Formula  Symmetry  System  Theory  Remark  Result
Ga<sub>2</sub>Te<sub>3</sub>  P4<sub>2</sub>/n  -  ML-r2SCAN+rVV10  -  estimated least direct gap 1.33 eV
La<sub>2</sub>Y<sub>2</sub>ScCu<sub>3</sub>Sb<sub>7</sub>  Pnma  -  ML-r2SCAN+rVV10  -  interband ε2 (1.25 eV) 14.1
ZrAgAl  Imma  -  ML-DFT-r2SCAN  -  absorption of a small sphere in water (700 to 1350 nm) 5.42 μm²/μm³
GeS<sub>2</sub>  P2<sub>1</sub>/c  Ag<sub>Ge</sub> center, in the growth regime where the defect forms most readily  ML-r2SCAN+rVV10 with HSE06 band edges  further charges may be stable  formation energy with Fermi level at valence band top (charge -1) 3.64 eV
Ca<sub>3</sub>Pt<sub>2</sub>P<sub>4</sub>  C2/m  -  ML-DFT-r2SCAN  -  longitudinal sound speed 5.07 km/s
Ba<sub>3</sub>ScBi<sub>3</sub>  Cmce  -  ML-r2SCAN+rVV10  -  volume 42.5 Å³/atom
CrGaTe<sub>3</sub>  Pnma  -  ML-r2SCAN+rVV10 shifted to the HSE06 gap  -  refractive index at 589 nm (along c) 3.73
BaAg<sub>2</sub>Sn  Fm-3m  -  ML-DFT-r2SCAN  -  transverse sound speed 1.39 km/s